Estimates from a network trained on simulations for real and hypothetical materials.

CsPbCl<sub>3</sub>(100) deposited on tetragonal GeO<sub>2</sub>(100) / ML-r2SCAN+rVV10 with HSE06 band edges / barrier height for holes going from CsPbCl<sub>3</sub> to GeO<sub>2</sub> 3.55 eV
P63/mmc SrIn2P2(0001) on C2/m Ga2O3(100) / ML-r2SCAN+rVV10 with HSE06 band edges / barrier height for holes going from SrIn<sub>2</sub>P<sub>2</sub> to Ga<sub>2</sub>O<sub>3</sub> 3.64 eV
GaS(0001) deposited on Sr<sub>2</sub>AsI(0001) [R-3m] / ML-r2SCAN+rVV10 with HSE06 band edges / barrier height for holes going from GaS to Sr<sub>2</sub>AsI -0.99 eV
GeSe(100) deposited on GeSb<sub>2</sub>Te<sub>4</sub>(0001) / ML-r2SCAN+rVV10 with HSE06 band edges / barrier height for holes going from GeSe to GeSb<sub>2</sub>Te<sub>4</sub> -0.20 eV